Ni₃Si contact on O-terminated diamond(110)
functional: ML-r2SCAN with HSE06 band edges
remark: this method failed a lab check
n-type SBH: 3.8 eV

PdGa₅ contact on c-BN(001)
functional: ML-r2SCAN with HSE06 band edges
remark: this method failed a lab check
n-type SBH: 3.2 eV

TaB on Si(001)
functional: ML-r2SCAN with HSE06 band edges
remark: this method failed a lab check
n-type SBH: 0.5 eV

Co₂Si contact on Si(110), with interfacial Er
functional: ML-r2SCAN with HSE06 band edges
remark: this method failed a lab check; 4f levels left out
n-type SBH: 0.3 eV